At the ML-r²SCAN level, Mg3Pd on amorphous Al2O3 (remark: a learned potential made the glass) shows a work of separation W_sep without relaxation of 1.62 J m-2.
At the ML-r2SCAN+rVV10 level, the (310) surface of MgZn4CdSe3S3 (Pna21) shows an E_surf of 0.55 J m-2.
At the ML-r²SCAN level, Al3Au8 (C2/m) shows a heat of formation of -0.24 eV/atom.
At the ML-r2SCAN+rVV10 with HSE06 band edges level, orthorhombic K2Se3 (110) on a hexagonal MoS2 (0001) substrate shows a valence band step from MoS2 to K2Se3 of 0.50 eV.